According to ML-RPBE, a trigonal ZrAgTeAuS5(11-21) slab in No. 156 has an energy of hydrogen adsorption with the revised Perdew–Burke–Ernzerhof (RPBE) functional of -0.21 eV.
At the ML-r²SCAN+rVV10 level, non-crystalline Si69Te17Sb14 (remark: a learned potential made the glass) shows a ΔE_f of 0.16 eV atom⁻¹.
At the ML-r²SCAN level, non-crystalline Si0.62Al0.25La0.13O0.57N0.82 (remark: a learned potential made the glass) shows a total dielectric constant (electronic + ionic) of 10.8.
At the ML-r²SCAN+rVV10 level, MoSSe monolayer (Se side down) in contact with Ru (10-10) shows an unrelaxed work of separation W_sep of 1.50 J m⁻².
At the ML-HSE06 level, orthorhombic CsLiS in No. 62 shows a formation enthalpy of -1.26 eV atom⁻¹.
At the ML-r²SCAN with HSE06 band edges level, the point defect Sn_{Te} in monoclinic Cu10Te4S13 in No. 8 (defect formation energy minimized over growth conditions) (remark: further charges may be stable) shows a defect formation energy at mid-gap of 0.90 eV.
At the ML-r²SCAN, quasi-harmonic to first order level, orthorhombic Zn4In9Ga8Sn3 in No. 59 shows a mean linear thermal expansion coefficient at 300 K from r2SCAN of 20.8 ppm/°C.
At the ML-r²SCAN level, the (120) surface of TiAl12 in Cmmm shows a vacuum work function of 4.16 eV.